| Compound | Space group | System | Functional | Remark | Result |
|---|---|---|---|---|---|
| monoclinic YFe2O4 | Pm, no. 6 | - | ML-HSE06 hybrid DFT | - | optical permittivity ε_opt 5.9 |
| monoclinic ordered Mg0.5Zn0.2Cd0.3BeTe2 | Pc, no. 7 | - | ML-G0W0 with spin-orbit coupling | - | predicted Eg 3.1 eV |
| Ca0.5Pb0.5Zr0.25Ti0.75O3/CaHfO3 heterojunction, (001) orientation, at the in-plane lattice constant of K0.5Na0.5NbO3 | - | - | an ML model of a dielectric-dependent hybrid+SOC | this method failed a lab check | hole barrier from Ca0.5Pb0.5Zr0.25Ti0.75O3 into CaHfO3 1.6 eV |
| tetragonal ScCu2O4 | I41/a, no. 88 | - | ML-r2SCAN meta-GGA | - | modulus of rigidity (G) 79 GPa |
| amorphous GeO2-Al2O3-In2O3 (molar ratio 82.4:13.5:4.1) | - | - | ML-r2SCAN+rVV10 | a learned potential made the glass | Young's modulus 67 GPa |
| monoclinic Zn3ZrO5 | P21, no. 4 | - | ML-r2SCAN meta-GGA | - | formation enthalpy -2.3 eV atom⁻¹ |
| CdS(100) (F-43m)/InN(10-10) (P63mc) | - | - | ML-r2SCAN+rVV10 with HSE06 band edges | - | hole barrier from CdS into InN -0.4 eV |
| amorphous La50Sb36Al14 oxide | - | - | an ML model of a learned potential | - | volumetric mass density 5.2 g/cm3 |
| NbH2 on InAlAs2(001) | - | - | ML-r2SCAN meta-GGA | - | γ_int 1.0 J m⁻² |
| hexagonal Gd7Nb5Te7Pd11Au | P63mc, no. 186 | - | ML-r2SCAN meta-GGA | - | formation enthalpy -0.9 eV atom⁻¹ |
| 1T-TaSe2/PdSe2 monolayer contact | - | - | ML-r2SCAN+rVV10 with HSE06 band edges | this method failed a lab check | n-type barrier height 1.3 eV |
| orthorhombic Ga2NbSbO8 | Cmmm, no. 65 | - | ML-r2SCAN meta-GGA | without LO-TO splitting | maximum zone-center phonon frequency (no LO-TO splitting) 829 1/cm |
| tetragonal NbRu5Cu2 | I4/mmm, no. 139 | - | ML-r2SCAN meta-GGA | - | B0 254 GPa |
| Tl(0001) deposited on BiOCl(001) | - | - | ML-r2SCAN+rVV10 | this method failed a lab check | interfacial work of separation 0.3 J m⁻² |
| Al0.875Ga0.125As0.3125P0.6875/AlGaP (75% Al) heterojunction, (001) orientation, at the in-plane lattice constant of Al0.6875Ga0.3125P | - | - | ML-HSE06+SOC | this method failed a lab check | electron barrier from Al0.875Ga0.125As0.3125P0.6875 into Al0.75Ga0.25P 0.0 eV |
| Cd4ZnTe5 | R3m | F on Te's site, in the growth that favours it most | ML-r2SCAN+rVV10 with HSE06 band edges | further charges may be stable | defect formation enthalpy with the Fermi energy at midgap 1.4 eV |
| Na/6H-SiC(0001) | - | - | ML-r2SCAN meta-GGA | - | γ_int 1.9 J m⁻² |
| Ga2AsP | R3m | Cr on Ga's site, in the growth that favours it most | ML-r2SCAN with HSE06 band edges | further charges may be stable | defect formation enthalpy with the Fermi energy at midgap 1.4 eV |
| AlPSb (37.5% Sb)/AlAsP (75% P) heterojunction, (001) orientation, at the in-plane lattice constant of Ge | - | - | ML-HSE06+SOC | this method failed a lab check | hole barrier from AlP0.625Sb0.375 into AlAs0.25P0.75 0.7 eV |
| triclinic La2BiNiO6 | P-1, no. 2 | - | ML-r2SCAN+U | - | predicted Eg 0.4 eV |
| cubic SrSnSe2 | Fd-3m, no. 227 | N atom occupying a Se lattice site | an ML model of the study of a defect (r2SCAN+rVV10, against HSE06's band edges, with one trapped carrier's self-interaction removed) | further charges may be stable | defect formation energy at mid-gap under the most favorable growth conditions 2.4 eV |
| K3BAs2 | C2/c | Al on B's site | ML-DD-RSH-CAM | further charges may be stable | (0/-) thermodynamic transition level above the valence band edge 2.2 eV |
| orthorhombic EuAuTl2(111) slab | Cmcm, no. 63 | - | ML-r2SCAN meta-GGA | - | surface energy per unit area 0.6 J m⁻² |
| SrSnO3/KTa0.5Sb0.5O3 heterojunction, (001) orientation, at the in-plane lattice constant of SrSnO3 | - | - | an ML model of a dielectric-dependent hybrid+SOC | this method failed a lab check | hole barrier from SrSnO3 into KTa0.5Sb0.5O3 -0.2 eV |
| C14H14N4Ge2 | P21/c | - | ML-HSE06 hybrid DFT | - | predicted Eg 3.7 eV |
| La2Pr2Gd2BrClO8 | C2/c | - | ML-r2SCAN meta-GGA | - | modulus of rigidity (G) 31 GPa |
| tetragonal CsLi2PSe4 | I-42m, no. 121 | - | ML-r2SCAN+rVV10 | - | effective mass of a hole (m*h) 1.5 m_e |
| tetragonal Ta2NbCo4Pd6Pt(112) slab | P4/mmm, no. 123 | - | ML-RPBE | - | E_ads(H) from RPBE -0.5 eV |
| Ti2Pd on Cd2SeTe(001) | - | - | ML-r2SCAN with HSE06 band edges | this method failed a lab check | n-type barrier height -0.1 eV |
| Ta(110)/GaS monolayer contact | - | - | ML-r2SCAN+rVV10 with HSE06 band edges | this method failed a lab check | n-type barrier height 1.6 eV |
| OsP2(010) (Pnnm)/Ca5P3O12F(11-20) (P63/m) | - | - | ML-r2SCAN+rVV10 with HSE06 band edges | - | hole barrier from OsP2 into Ca5P3O12F 2.5 eV |
| trigonal Mn2IrTe6 | P-31m, no. 162 | - | ML-r2SCAN+rVV10 | - | modulus of rigidity (G) 17 GPa |